README: all listed values are machine-learned estimates of what the stated method would give and should not be cited as calculations or measurements. Some random noise has been added.

Modelling Ge containing the Nb_i defect attached to a monovacancy with four Mg substituted in its first shell with ML-predicted HSE06, one finds that the sequential binding energy (energy with which the preformed neutral cluster holds one further neutral interstitial) is about 2.0 eV.
Method: ML-predicted HSE06; property: interstitial-to-cluster binding energy; structure: the defect in germanium made by adding one Co atom in an interstitial position to the vacancy-dopant cluster Ga4V (remark: all defects neutral); value: 2.53 eV.
ML-predicted HSE06 | Ni at an interstitial site and the W_Ge substitutional defect on neighbouring sites in SiGe (F-43m) | binding energy (cost of moving the two defects far apart, all species neutral) | 2.4 eV
For the 1NN complex of F substituting for Si with interstitial Pt in SiGe, we find the ML-predicted HSE06 binding energy (drop in energy from two distant neutral defects to one neutral pair) to be 2.2 eV.
Our ML-predicted HSE06 estimate of the binding energy (energy released when two neutral defects form a neutral pair) for one Pt atom in place of a host Si atom with substitutional Au on the Ge site as its nearest neighbour in SiGe, ordered as zinc blende (the real alloy is random) is 0.6 eV.
Note that the ML-predicted HSE06 neutral complex binding energy for F at a site normally held by Ge with the Ni_i defect as its nearest neighbour in SiGe (F-43m) is 2.1 eV.
The ML-predicted HSE06 trapping energy (energy released when the neutral cluster binds one more neutral interstitial) for the Co interstitial held at a dopant-vacancy complex of composition As2V in Si (Fd-3m) is 3.30 eV.
Here the capture energy (drop in energy on adding one neutral interstitial to the neutral cluster) for the Zn interstitial bound to a dopant-vacancy complex of composition Mg4V in Ge is given by ML-predicted HSE06 as 2.9 eV.
The table lists the ML-predicted HSE06 defect-pair binding energy for one Mg atom in place of a host Si atom next to the W-on-Si substitution in silicon (remark: all defects neutral) as 1.75 eV.
The predicted pair binding strength (energy by which the neutral pair lies below its separate neutral constituents) for a pair of adjacent defects in silicon comprising a single Ag atom replacing Si and S on a host lattice site, using ML-predicted HSE06, is about 1.81 eV.
For the Cr_i defect next to one Cu atom in an interstitial position in germanium, ML-predicted HSE06 gives the pair binding energy (energy of the isolated neutral defects minus that of the neutral pair) as 0.3 eV.
If you need the pair stabilization energy (energy saved by combining two neutral defects into a neutral complex) for an interstitial Zn atom immediately neighbouring a single Cu atom replacing Ge in germanium, ML-predicted HSE06 gives 2.3 eV.
With ML-predicted HSE06, the neutral complex binding energy for a vacancy on the Ge sublattice and the La-on-Si substitution on neighbouring sites in SiGe is 3.26 eV.
